# Neural-network predictions for real and hypothetical materials (not calculations)

With ML-r²SCAN, we obtain for tetragonal ordered Ba0.875Sr0.125Ti2O5 [#111] (remark: without LO-TO splitting) a highest Γ-point phonon frequency of 879 cm^-1.
With ML-r²SCAN, we obtain for Sr2TaN3 [Cmc21] (remark: without LO-TO splitting) a highest Γ-point phonon frequency of 861 cm^-1.
With ML-r²SCAN, we obtain for orthorhombic BaTe10 [#36] (remark: without LO-TO splitting) a highest Γ-point phonon frequency of 176 cm^-1.
With ML-HSEsol, we obtain for Ga21Si2As21 [P1] (remark: without LO-TO splitting) a highest Γ-point phonon frequency of 371 cm^-1.
With ML-r²SCAN, we obtain for CoSnF7 [R-3] (remark: without LO-TO splitting) a highest Γ-point phonon frequency of 650 cm^-1.
With ML-r²SCAN, we obtain for monoclinic Tl3HSe2O8 [#12] (remark: without LO-TO splitting) a highest Γ-point phonon frequency of 1851 cm^-1.
With ML-r2SCAN+rVV10, we obtain for orthorhombic Cs2CaCl4 [#62] (remark: without LO-TO splitting) a highest Γ-point phonon frequency of 308 cm^-1.
With ML-GGA-PBEsol, we obtain for orthorhombic Ga4MoNb3O16 [#25] (remark: without LO-TO splitting) a highest Γ-point phonon frequency of 845 cm^-1.
With ML-r2SCAN+U, we obtain for orthorhombic Rb2CoO3 [#64] (remark: without LO-TO splitting) a highest Γ-point phonon frequency of 739 cm^-1.
Calculations on trigonal KAgCeF6 [#147] with ML-r²SCAN (remark: without LO-TO splitting) yield a highest Γ-point phonon frequency of 448 cm^-1.
With ML-r²SCAN, we obtain for orthorhombic Cs5RbBeH8 [#62] (remark: without LO-TO splitting) a highest Γ-point phonon frequency of 1483 cm^-1.
Calculations on monoclinic Ag2HgGeTe2Se2 [#5] with ML-r2SCAN+rVV10 (remark: without LO-TO splitting) yield a highest Γ-point phonon frequency of 263 cm^-1.
With ML-r²SCAN, we obtain for cubic ZrPt2Sn3 [#224] (remark: without LO-TO splitting) a highest Γ-point phonon frequency of 193 cm^-1.
With ML-r²SCAN, we obtain for hexagonal PtRhGa [#189] (remark: without LO-TO splitting) a highest Γ-point phonon frequency of 239 cm^-1.
Calculations on tetragonal Cs2Cu2AgPF12 [#139] with ML-r²SCAN (remark: without LO-TO splitting) yield a highest Γ-point phonon frequency of 789 cm^-1.
With ML-r2SCAN+U, we obtain for trigonal ordered CaAl1.5Ga0.5O4 [#143] (remark: without LO-TO splitting) a highest Γ-point phonon frequency of 906 cm^-1.
Calculations on Sc3Al4Cu2Si2 [P4/mmm] with ML-r²SCAN (remark: without LO-TO splitting) yield a highest Γ-point phonon frequency of 403 cm^-1.
Calculations on hexagonal MnFe6P6 [#191] with ML-r²SCAN (remark: without LO-TO splitting) yield a highest Γ-point phonon frequency of 434 cm^-1.
Calculations on monoclinic Rb5NdTe4 [#12] with ML-HSEsol (remark: without LO-TO splitting) yield a highest Γ-point phonon frequency of 140 cm^-1.
Calculations on tetragonal W6Si2Hg [#136] with ML-r²SCAN (remark: without LO-TO splitting) yield a highest Γ-point phonon frequency of 405 cm^-1.
Calculations on BiTe2 [C2/m] with ML-r2SCAN+rVV10 (remark: without LO-TO splitting) yield a highest Γ-point phonon frequency of 173 cm^-1.
With ML-r2SCAN+U, we obtain for Ac2CoPuO8 [P-1] (remark: without LO-TO splitting) a highest Γ-point phonon frequency of 746 cm^-1.
With ML-r²SCAN, we obtain for monoclinic Cu2B(PO4)2(OH)2·4H2O [#14] (remark: without LO-TO splitting) a highest Γ-point phonon frequency of 3736 cm^-1.
With ML-r2SCAN+U, we obtain for trigonal W3Ti2O13 [#157] (remark: without LO-TO splitting) a highest Γ-point phonon frequency of 1042 cm^-1.